## MgSiAs2 [Pna21, orthorhombic]
ML-HSEsol results
estimated band gap: 2.11 eV

## As2O5 [Pbam]
ML-DFT-HSE06 results
estimated band gap: 3.22 eV

## C8H18N4O3 [C2/c, monoclinic]
ML-DFT-HSE06 results
estimated band gap: 6.23 eV

## KRaYB2O6 [R3m, rhombohedral]
ML-G0W0 with spin-orbit coupling results
estimated band gap: 6.52 eV